# Approximate values from a learned model for materials that may not exist (not calculations)

When AlCu<sub>4</sub>Pd<sub>4</sub> [I4/mmm, No. 139] is calculated with ML-DFT-r2SCAN, the intensity reflection coefficient at 650 nm is 65.6 %.

We ran ML-DFT-HSE06 on Al<sub>2</sub>Ba<sub>3</sub>S<sub>6</sub> [C2/c, No. 15] and found that its electronic polarisability is 37.1 Å³ per formula unit.